# Predictions of a model fitted to DFT for real and hypothetical materials (not calculations)

compound, space group, method, remark, estimated bandgap [eV]
tetragonal KNa3YbC18F4, P-42m, ML-hybrid DFT (HSE06), -, 0.00
monoclinic Gd7NdMo12O48, Cm, ML-hybrid DFT (HSE06), 4f levels left out, 5.19
CuSiAsTe, P3m1, ML-hybrid DFT (HSE06), -, 0.00
monoclinic C10V20O2, P21, ML-hybrid DFT (HSE06), -, 0.00
RnO2, P63/mmc, ML-HSE06+D3, -, 2.47
hexagonal Ba4Ge4IrPd4Pt11, P-62m, ML-hybrid DFT (HSE06), -, 0.00
monoclinic V2CdHgSe7, C2, ML-HSEsol, -, 1.25
rhombohedral NaTi2BiPb2O10, R3, ML-hybrid DFT (HSE06), -, 2.51
monoclinic Ca2MgBi2, Cm, ML-hybrid DFT (HSE06), -, 0.76
orthorhombic LiMg2Br5, Cmcm, ML-hybrid DFT (HSE06), -, 5.23
monoclinic BaBiB2N4F7, Pm, ML-hybrid DFT (HSE06), -, 4.07
Pb2Hf2Ge11O30, P-31m, ML-hybrid DFT (HSE06), -, 2.75
orthorhombic LaS2, Pma2, ML-hybrid DFT (HSE06), -, 1.18
triclinic Ba3PdCr4(PO4)8, P1, ML-hybrid DFT (HSE06), -, 1.44
trigonal RbGaUBr6, P-31c, ML-hybrid DFT (HSE06), -, 2.58
rhombohedral ZnVF6, R-3, ML-hybrid DFT (HSE06), -, 3.35
Ca3Lu2O6, C2/m, ML-hybrid DFT (HSE06), -, 5.38
orthorhombic ScB3S6, Ibam, ML-HSE06 with spin-orbit coupling, -, 2.19
tetragonal Cs3Pb2I7, I4/mmm, ML-hybrid DFT (HSE06), -, 2.22
monoclinic SrBaAgInAs2H2, C2, ML-hybrid DFT (HSE06), -, 1.37
monoclinic LiIn2S4, C2/m, ML-hybrid DFT (HSE06), -, 1.98
tetragonal Ba2CuN2, I4/mmm, ML-hybrid DFT (HSE06), -, 0.00
MgCu5Zn2, P4/mmm, ML-hybrid DFT (HSE06), -, 0.00
Sr2NbVO6, I4/m, ML-DD-RSH-CAM with spin-orbit coupling, -, 2.84